Approximate values: calculated results with some random noise added.

For the energy to transfer the dopant from the Si0.75Ge0.25 interior to the interface of an interfacial Ga_Ge or Ga_Si defect in the Si0.75Ge0.25/Si(001) heterostructure (1.69×10¹⁴ atoms/cm²) (remark: the alloy is an ordered stand-in), approximate DFT (r2SCAN) yields about -0.02 eV.
Next is Cd replacing Al, Ga or In at the interface of In0.5Al0.5P grown on (001) In0.5Ga0.5P (1.55×10¹⁴ atoms/cm²), where approximate DFT (r2SCAN) puts the energy to transfer the dopant from the In0.5Al0.5P interior to the interface at about 0.0 eV.
If approximate DFT (r2SCAN) is used for an interfacial Te_Ge or Te_Si defect in the Si0.75Ge0.25/Si(001) heterostructure (0.84×10¹⁴ atoms/cm²) (remark: the alloy is an ordered stand-in), the resulting solute segregation energy ΔE_seg referenced to a bulk-like site in Si is 0.08 eV.
The approximate DFT (r2SCAN) value of the energy to transfer the dopant from the In0.5Al0.5As interior to the interface for interstitial F at the In0.5Al0.5As/InP(001) interface (1.43×10¹⁴ atoms/cm²) is about 0.08 eV.
Result for B in place of Al, Ga or In at the interface of In0.5Al0.5P on In0.5Ga0.5P(001) (0.78×10¹⁴ per cm²), approximate DFT (r2SCAN) level, energy to transfer the dopant from the In0.5Ga0.5P interior to the interface: about 0.0 eV.
For a system consisting of the Mg-for-Al or Mg-for-Ga substitution at the heterointerface of AlAs on (001)-oriented GaAs (1.56×10¹⁴ atoms/cm²), the approximate DFT (r2SCAN) energy to transfer the dopant from the GaAs interior to the interface is about 0.0 eV.
Approximate DFT (r2SCAN) | the fluorine interstitial defect at the interface formed by GaAs on the (001) face of germanium (0.78×10¹⁴ atoms/cm²) | solute segregation energy ΔE_seg referenced to a bulk-like site in Ge | about -0.63 eV
Approximate hybrid DFT (HSE06) | an interfacial In_Ge or In_Si defect in the Si0.5Ge0.5/Si(110) heterostructure (1.19×10¹⁴ atoms/cm²) (remark: the alloy is an ordered stand-in) | energy to transfer the dopant from the Si0.5Ge0.5 interior to the interface | 0.05 eV
The solute segregation energy ΔE_seg referenced to a bulk-like site in Si that approximate DFT (r2SCAN) assigns to an interfacial Se_Ge or Se_Si defect in the Ge/Si(001) heterostructure (0.84×10¹⁴ atoms/cm²) is about 0.0 eV.
For Mg in place of Ga at the interface of InAs on GaSb(001) (1.33×10¹⁴ per cm²), we find the approximate DFT (r2SCAN) energy to transfer the dopant from the GaSb interior to the interface to be about 0.03 eV.
Next is an interfacial Al_Ge or Al_Si defect in the Ge/Si(001) heterostructure (1.69×10¹⁴ atoms/cm²), where approximate DFT (r2SCAN) puts the solute segregation energy ΔE_seg referenced to a bulk-like site in Ge at about 0.11 eV.
Using approximate hybrid DFT (HSE06), we find that the solute segregation energy ΔE_seg referenced to a bulk-like site in Ge for an interfacial B_Ge or B_Si defect in the Ge/Si(111) heterostructure (1.95×10¹⁴ atoms/cm²) is about 0.1 eV.
For F as an interstitial at the interface of GaAs on Ge(110) (1.46×10¹⁴ per cm²), the solute segregation energy ΔE_seg referenced to a bulk-like site in Ge at the approximate hybrid DFT (HSE06) level of theory is -0.31 eV.
